## amorphous SiO2/HfO2 gate stack with 50% Ca–50% Ge oxide dipole layer
ML-DFT-r2SCAN results
remark: a learned potential made the glass; this method failed a lab check; the HfO2 is largely crystalline
shift in threshold voltage: -0.47 V

## amorphous SiO2/HfO2 gate stack with 75% Ti–25% Ac oxide dipole layer
ML-DFT-r2SCAN results
remark: a learned potential made the glass; this method failed a lab check; the HfO2 is largely crystalline
shift in threshold voltage: -0.24 V

## amorphous SiO2/HfO2 gate stack with 50% Be–50% Te oxide dipole layer
ML-DFT-r2SCAN results
remark: a learned potential made the glass; this method failed a lab check; the HfO2 is largely crystalline
shift in threshold voltage: -0.42 V

## amorphous SiO2/HfO2 gate stack with 75% B–25% Y oxide dipole layer
ML-DFT-r2SCAN results
remark: a learned potential made the glass; this method failed a lab check; the HfO2 is largely crystalline
shift in threshold voltage: -0.23 V